Cs3BN2 (C2/c) | ML-r²SCAN+rVV10 (remark: without LO-TO splitting) | highest-frequency Γ mode without LO–TO splitting: 1767 cm-1
a-Co67H28N5 (2.025 g/cc) | ML-r2SCAN meta-GGA (remark: a learned potential made the glass) | static dielectric constant: 13.4
BaAu2SiS4 (C2221) | ML-r²SCAN and r²SCAN+rVV10 | total (electronic + ionic) dielectric constant: 11.0
BiMnInO5 (P-1) | ML-r²SCAN+U | bulk elastic modulus: 110 GPa